formula & space group & method & remark & highest zone-center phonon frequency [cm⁻¹] \\
\hline
Pt₂TeS₃ & C2/m & ML-r2SCAN+rVV10 & without LO-TO splitting & 329 \\